A fitted model's guesses for possibly hypothetical materials (not simulated directly)

Si_Ga in CdGaON (Pca2_1) was studied in ML-r2SCAN with HSE06 band edges (remark: further charges may be stable), where its transition level ε(+1/0) measured from the VBM equals 1.6 eV.

Within ML-r2SCAN+rVV10, RbErMg3CdCl12 (Ima2) is found to have a CBM effective mass of 0.8 m_0.

a MgAl2Se4(0001)/CsS(011) stack was studied in ML-r2SCAN+rVV10 with HSE06 band edges, where its valence band step from CsS to MgAl2Se4 equals -1.3 eV.

Y2ZrGeTe6 (P2) was studied in ML-r²SCAN, where its shear modulus equals 18 GPa.

Within ML-r2SCAN+rVV10, Mo(110) on MoB2(01−12) (rhombohedral MoB2 structure) (remark: this method failed a lab check) is found to have a work of separation (WoS) of 4.5 J m-2.

GaAs0.0625Sb0.9375/GaSb on GaSb(001) was studied in ML-HSE06 + SOC (remark: this method failed a lab check), where its valence band step from GaSb to GaAs0.0625Sb0.9375 equals 0.0 eV.

Within ML-r²SCAN, paralstonite BaCa(CO3)2 is found to have a high-frequency dielectric constant ε∞ (r2SCAN) of 2.7.

Zn_Sr in SrZn2Se3 (P-3m1) (at the allowed chemical potentials that minimize its formation energy) was studied in ML-r2SCAN+rVV10 with HSE06 band edges (remark: further charges may be stable), where its midgap formation energy equals 0.5 eV.